Properties predicted by machine learning for known or invented materials (not simulated directly)

compound, space group, case, method, remark, result
BiOCl monolayer/IrO2(110) interface, -, -, ML-r²SCAN+rVV10 with HSE06 band edges, this method failed a lab check, electron barrier 0.3 eV
Ti2NbBi, "P42/mmc, #131", -, "an ML model of a sum over the Fermi surface (r²SCAN on LDA's structure, without spin-orbit coupling)", -, mean plasma frequency 3.0 eV
stannite Cu2CoGeSe4, -, "Cu_{i} diffusion, ion charge: 1, path: the easiest", ML-r²SCAN on a learned potential's paths, -, migration barrier 0.2 eV
ordered Ba0.1875Sr0.0625Ca0.75, "Pm, #6", -, ML-r2SCAN, -, plasma frequency 1.6 eV
melt-quenched amorphous (SiO2)0.699(Y2O3)0.227(TiO2)0.074, -, -, an ML model of a learned potential, -, density 3.4 g/cm³
SrY7CuTe8S4, "Pca21, #29", "neutral Te-site vacancy (VTe), Te-rich", ML-r²SCAN+rVV10, -, formation energy 2.9 eV
Ga4Cd2GeSiTe8, P-42m, -, ML-r²SCAN+rVV10, -, mean lattice thermal conductivity with one isotope of each element at 300 K by the Boltzmann equation in r2SCAN 4 W/(m K)
K3LiAs2O7, "C2221, #20", -, ML-r²SCAN+U, without LO-TO splitting, highest zone-center phonon 911 cm-1
Sr2InVO6, "I4/m, #87", In on the vanadium site (In_{V}), ML-HSE06, further charges may be stable, transition level above valence band (0/-1) 0.6 eV
AgBeGaSe3, "Cm, #8", "Ag_{i} diffusion, ion charge: 1, path: the easiest", ML-r²SCAN+rVV10 on a learned potential's paths, -, migration barrier 0.0 eV
Y4PtCu3, "Pmm2, #25", (001) surface, ML-r2SCAN, -, surface energy 1.0 J/m2
CaSi2 on AlGaN2(0001), -, -, ML-r2SCAN, -, interface energy 0.7 J/m²
WC(10-11) (P-6m2)/TiS2(0001) (P-3m1), -, -, ML-r²SCAN+rVV10 with HSE06 band edges, this method failed a lab check, electron barrier 0.2 eV
Hf12O23, "P21/m, #11", -, "ML-r²SCAN, quasi-harmonic to first order", -, mean linear thermal expansion at 300 K by r2SCAN 7 10⁻⁶/K
Bi2O2Te(101) (I4/mmm)/Mo3Ge(110) (Pm-3n) stack, -, -, ML-r²SCAN+rVV10, this method failed a lab check, work of separation 2.8 J/m²
Ba0.5Ca0.5SnO3/Na0.5Ag0.5NbO3 heterostructure grown on SrTiO3(001), -, -, an ML model of a dielectric-dependent hybrid+SOC, this method failed a lab check, hole barrier from the first layer into the second -1.4 eV